Estimated by a model fitted to DFT

baddeleyite (zirconium(IV) oxide), oxygen divacancy by ML-estimated HSE06 -> pair binding energy (energy released on pairing) for ($\mathrm{V_{O}}$–$\mathrm{V_{O}}$)$^{••}$ from $\mathrm{V_{O}}^{•}$ + $\mathrm{V_{O}}^{•}$ -0.07 eV
β-gallium sesquioxide, complex of a nitrogen-on-oxygen substitution and a beryllium interstitial by ML-predicted HSE06 -> pair binding energy (energy released on pairing) for ($\mathrm{N_{O}}$–$\mathrm{Be_{i}}$)$^{•}$ from $\mathrm{N_{O}}$′ + $\mathrm{Be_{i}}^{••}$ 1.63 eV